Surrogate-model predictions

{"compound": "2H-MoS2", "space_group": "P63/mmc", "system": "B on the Mo site next to Sn on the Mo site", "method": "surrogate HSE06", "energy lowering upon pairing, B_Mo(0) + Sn_Mo(0) → B_Mo–Sn_Mo(0) [eV]": 0.6}
{"compound": "HfO2", "space_group": "Pca21", "system": "Ag_Hf-N_O pair", "method": "ML-predicted HSE06", "neutral binding energy [eV]": 3.73}
{"compound": "monoclinic ZrO2", "space_group": "P21/c", "system": "carbon at a zirconium site paired with nitrogen in place of one oxygen atom", "method": "estimated HSE06", "binding energy (positive if they attract) (C_Zr(0) + N_O(-1) → C_Zr–N_O(-1)) [eV]": 0.97}
{"compound": "wurtzite GaN", "system": "nearest-neighbor pair of an Y atom occupying a Ga site and S in place of one N atom", "method": "estimated HSE06", "Fermi-level-dependent binding energy at mid-gap [eV]": -0.15}
{"compound": "alpha-Al2O3", "space_group": "R-3c", "system": "Se on O's site next to Zr on Al's site", "method": "surrogate HSE06", "binding energy (positive if they attract) (Se_O(0) + Zr_Al(-1) + e⁻ → Se_O–Zr_Al(-2)) [eV]": 0.86}
{"compound": "wurtzite AlN", "space_group": "P63mc", "system": "substitutional Te on the N sublattice next to Ti on the Al site", "method": "surrogate HSE06", "binding energy associated with Te_N(0) + Ti_Al(-1) → Te_N–Ti_Al(-1) [eV]": 1.41}